Calculated results with some random noise added

{"compound": "silicon", "system": "nearest-neighbour pair of the Al-on-Si substitution and the Se_Si substitutional defect", "method": "approximate HSE06", "+1/0 thermodynamic level below the CBM [eV]": 0.12}
{"compound": "β-Si3N4", "space_group": "P63/m", "system": "substitutional B on the Si site and substitutional P on the Si site side by side", "method": "approximate HSE06", "remark": "some electrons of B_Si–P_Si(-4) may be the host's own; B_Si–P_Si(-4) may not be converged", "charge transition level (-2/-4) below the conduction band minimum [eV]": -0.22}